Surrogate-model predictions

| formula | theory | work of separation W_sep [J/m²] |
|---|---|---|
| F-43m ScNiBi(100) grown on F-43m GaSb(100) | ML-predicted r2SCAN+rVV10 | 1.85 |
| P-3m1 Sc2C(01-11) grown on I4/mmm In(101) | ML-predicted r2SCAN+rVV10 | 1.74 |